Calculated results with some random noise added

A V_O vacancy in monoclinic HfO2 (space group P21/c) was studied in approximate HSE06, where its +2/+1 ionization level above the VBM equals 3.71 eV. Cl on S's site in tungstenite (WS2) (space group P63/mmc) was studied in approximate HSE06, where its +1/0 thermodynamic level (from VBM) equals 1.94 eV. Within approximate HSE06, C on O's site next to N on O's site in monoclinic ZrO2 (remark: a level of C_O–N_O may be missing) is found to have a +1/-3 level, VBM-referenced of 3.29 eV. Zr on Al's site next to a vacancy of N in wurtzite AlN was studied in approximate HSE06, where its transition level above valence band (0/-1) equals 4.09 eV.